ML-r2SCAN+rVV10 and r2SCAN gives AsGaSe$_{3}$ (Cmc2$_{1}$) an electron–LO-phonon coupling constant α$_{e}$ of 0.74.
ML-r2SCAN+rVV10 and r2SCAN predicts that CaCu$_{2}$SnSe$_{4}$ (I222) has an electron–LO-phonon coupling constant α$_{e}$ of 0.90.